| crystal | method | V$_{CPD}$ [eV] |
|---|---|---|
| Fm$\bar{3}$m LaBi(100)/Pm$\bar{3}$n Nb$_3$Ge(110) | ML-r²SCAN+rVV10 | 0.10 |
| Fm$\bar{3}$m Al(111)/Pm$\bar{3}$m YB$_6$(111) | ML-r²SCAN+rVV10 | -0.12 |
| Fm-3m Co2MnGa(110) on P6322 Ni3N(10-11) | ML-r²SCAN+rVV10 | 0.13 |
| P-3m1 PtSe2(0001) on Cmcm V2B3(111) | ML-r²SCAN+rVV10 | 0.17 |
| Pm$\bar{3}$m ZrRu(100)/P6/mmm HfB$_2$(10$\bar{1}$1) | ML-r²SCAN+rVV10 | -0.20 |
| Fm-3m Pt(100) on Fm-3m CoSi2(111) | ML-r²SCAN+rVV10 | 0.61 |
| Im$\bar{3}$m Cs(100)/P4$_2$/mnm MoO$_2$(100), fit 2 | ML-r²SCAN+rVV10 | -3.48 |
| I4/mmm In(001)/P$\bar{6}$2m Pd$_2$Ge(10$\bar{1}$1), fit 2 | ML-r²SCAN+rVV10 | -0.70 |
| Pm$\bar{3}$n V$_3$Sb(100)/P$\bar{6}$2m TaN(11$\bar{2}$0) | ML-r²SCAN+rVV10 | -2.30 |
| Fm$\bar{3}$m Cu(111)/P2$_1$/m TaS$_3$(10$\bar{2}$) | ML-r²SCAN+rVV10 | -0.13 |
| P6$_3$/mmc Ti(0001)/Im$\bar{3}$m Mo(100) | ML-r²SCAN+rVV10 | 0.73 |
| P6$_3$/mmc Ru(0001)/Pm$\bar{3}$n Nb$_3$Au(110) | ML-r²SCAN+rVV10 | 0.94 |
| P6/mmm YB2(10-11) on Pm-3m HfRu(110) | ML-r²SCAN+rVV10 | -1.17 |
| C2/m Pt$_3$Si(11$\bar{1}$)/P4/mmm NbIr(101) | ML-r²SCAN+rVV10 | 0.97 |
| P6$_3$/mmc Ti$_3$Al(0001)/R$\bar{3}$m PtCoO$_2$(01$\bar{1}$2) | ML-r²SCAN+rVV10 | -0.67 |
| Im-3m W(100) on Fm-3m ThP(100) | ML-r²SCAN+rVV10 | 1.51 |